Surrogate-model predictions

We ran ML-predicted r2SCAN+rVV10 on P63mc PbI2(0001) [4H polytype] on I-42m Ag2BaGeS4(100) and found that its work of interfacial separation is 0.2 J m-2.
When ZrRu (100) on LaSb (100) is calculated with ML-predicted r2SCAN+rVV10, the work of interfacial separation is 3.24 J m-2.
We ran ML-predicted r2SCAN+rVV10 on TaN (10-11) (P-6m2) on Pt2Si (100) and found that its work of interfacial separation is 3.93 J m-2.
We ran ML-predicted r2SCAN+rVV10 on Fm-3m Ar(100) on R-3m RbLaO2(10-14) and found that its work of interfacial separation is 0.12 J m-2.
When Si3Ge (112) [diamond structure (110)] on ZnF2 (110) is calculated with ML-predicted r2SCAN+rVV10, the work of interfacial separation is 1.2 J m-2.
When LaRu2 (110) on LiI (110) is calculated with ML-predicted r2SCAN+rVV10 (remark: this method failed a lab check: work of separation), the work of interfacial separation is 0.92 J m-2.
When Cmcm InI(001) on I41/amd CaCrO4(100) is calculated with ML-predicted r2SCAN+rVV10, the work of interfacial separation is 0.52 J m-2.
When Al (111) deposited on polar orthorhombic hafnia-structured ZrO2 (100) is calculated with ML-predicted r2SCAN+rVV10 (remark: this method failed a lab check: a work of adhesion's change between two substrates), the work of separation (WoS) is 1.26 J m-2.
We ran ML-predicted r2SCAN+rVV10 on NbP (001) on Pt2Ge3 (001) and found that its work of interfacial separation is 3.57 J m-2.
We ran ML-predicted r2SCAN+rVV10 on ZnSe (110) on LaLuO3 (100) and found that its work of interfacial separation is 1.23 J m-2.
We ran ML-predicted r2SCAN+rVV10 on TiAl(101) on InTaO4(010) (wolframite structure) (remark: this method failed a lab check: a work of adhesion's change between two substrates) and found that its work of separation (WoS) is 2.66 J m-2.
When Pd13Te3 (111) on hexagonal CdSe (0001)B is calculated with ML-predicted r2SCAN+rVV10 (remark: this method failed a lab check: work of separation), the work of interfacial separation is 1.85 J m-2.
When I41/amd HfSiO4(100) on P63/mmc MoSe2(0001) is calculated with ML-predicted r2SCAN+rVV10, the work of interfacial separation is 0.39 J m-2.
We ran ML-predicted r2SCAN+rVV10 on Ag2F (01-11) on TiTc (100) and found that its work of interfacial separation is 3.02 J m-2.
When CuMnAs (001) on PtSn2 (111) is calculated with ML-predicted r2SCAN+rVV10, the work of interfacial separation is 1.95 J m-2.
When Pa-3 PdAs2(100) on Fm-3m Au(100) is calculated with ML-predicted r2SCAN+rVV10, the work of interfacial separation is 2 J m-2.